CuNi6Bi2 (space group R3c, rhombohedral); ML-r2SCAN+rVV10; visible light transmittance of a 10 nm film: 24.8 %